Estimated by a model fitted to DFT

Crystal & Space group & Case & Functional & Result \\
\hline
cubic diamond (C) & - & Ga–vacancy pair (GaC–VC) & ML-predicted HSE & pair binding energy (> 0 is attractive) for neutral defects 7.66 eV \\
alpha-quartz SiO2 & P3221 & Cu substitutional on Si paired with interstitial O (Cu_Si–O_i) & ML-HSE & pair binding energy (> 0 is attractive) for Cu_Si[-2] + O_i[-1] ⇌ (Cu_Si-O_i)[-3] -0.28 eV \\
diamond cubic Si & - & Au at a substitutional site paired with an interstitial N atom (Au_Si–N_i) & ML-estimated HSE & pair binding energy (> 0 is attractive) for E_F at midgap 1.46 eV \\
rutile SnO2 & P42/mnm & C substitutional on O paired with a Ti substitutional on Sn (CO–TiSn) & ML-predicted HSE & pair binding energy (> 0 is attractive) for C_O[-1] + Ti_Sn[0] ⇌ (C_O-Ti_Sn)[-1] -0.1 eV \\
anatase TiO2 & - & C substitutional on Ti paired with a Ga substitutional on Ti (CTi–GaTi) & ML-predicted HSE & pair binding energy (> 0 is attractive) for C_Ti[+1] + Ga_Ti[-1] ⇌ (C_Ti-Ga_Ti)[0] 0.48 eV \\
ordered Hf0.5Zr0.5O2 & Pc & interstitial Cu atom paired with interstitial O (Cu_i–O_i), ordered alloy phase & ML-estimated HSE & pair binding energy (> 0 is attractive) for Cu_i[+1] + O_i[-2] ⇌ (Cu_i-O_i)[-1] 0.69 eV \\
zinc-blende GaP & - & Fe substitutional on Ga paired with an interstitial Cr atom (Fe_Ga–Cr_i) & ML-HSE & pair binding energy (> 0 is attractive) for Fe_Ga[0] + Cr_i[+1] ⇌ (Fe_Ga-Cr_i)[+1] 0.81 eV \\
zinc-blende Si0.5Ge0.5 & - & P substitutional on Si paired with an interstitial Cr atom (P_Si–Cr_i), ordered alloy phase & ML-predicted HSE & pair binding energy (> 0 is attractive) for neutral defects 0.37 eV \\